Output of a DFT surrogate for real and hypothetical materials (not calculations).

Calculations on monoclinic PbHfGe2O7 (C2) with ML-r2SCANh yield a static εr of 24.0.
Calculations on Co with Hg in solid solution (700 K) with ML-DFT (r2SCAN) yield a GB segregation free energy of -0.70 eV.
With ML-DFT (r2SCAN), we obtain for orthorhombic HfSnSe3 (Pnma) a high-frequency dielectric constant ε∞ (r2SCAN) of 9.4.
With ML-hybrid DFT (HSE06), we obtain for rhombohedral Ba2InSb10Te2S12 (R3m) an estimated bandgap of 0.00 eV.
With ML-hybrid DFT (HSE06), we obtain for the orthorhombic LiWTaO6 (1 1 0) surface (Pbcn) (from the bulk band edges) an ionisation energy of 9.36 eV.
With ML-DFT (r2SCAN), we obtain for Al5Ni6 (Cmmm) a Drude plasma energy ħΩ_p of 4.87 eV.
With ML-r2SCAN+rVV10 with HSE06 band edges, we obtain for Pd2B(101) [Pnnm]/CdSe(110) [F-43m] (remark: this method failed a lab check) an n-type Schottky barrier height of 0.09 eV.
With an ML model of a learned potential, we obtain for non-crystalline silicon-arsenic (44 at.% Si and 56 at.% As) a density of 3.88 g cm⁻³.
With ML-r2SCAN with HSE06 band edges, we obtain for the ScPt/F-terminated diamond(111) interface (remark: this method failed a lab check) an n-type Schottky barrier height of 0.51 eV.
Calculations on a dilute Sc solute in Ga (Fm-3m) with ML-DFT (r2SCAN) yield a solution energy E_sol (elemental solute reference) of -1.53 eV.
Calculations on Co2ZrGe (Pnma) with ML-DFT (r2SCAN) yield a modulus of rigidity (G) of 67 GPa.
With ML-r2SCAN+U, we obtain for LiCrSi2O6 (C2/c) an electron effective mass m* of 6.5 m0.
With ML-r2SCAN+rVV10, we obtain for the LaRu2(110) [Fd-3m]/Ca2Ge(011) [Pnma] interface (remark: this method failed a lab check) an ideal work of separation of 2.28 J m⁻².
With ML-r2SCAN+rVV10, we obtain for the orthorhombic NbClBr3 (0 1 0) surface (Immm) a γ_surf of 0.14 J m⁻².
Calculations on cubic WNi12Ge3 (Im-3m) with ML-DFT (r2SCAN) yield an estimated bandgap of 0.00 eV.
Calculations on the Li2S(111) [Fm-3m]/CaI2(0001) [P-3m1] interface with ML-r2SCAN+rVV10 (remark: this method failed a lab check) yield an ideal work of separation of 0.19 J m⁻².